* TiGeF6 (space group P1): ML-r2SCAN valence-band hole effective mass 2.71 m₀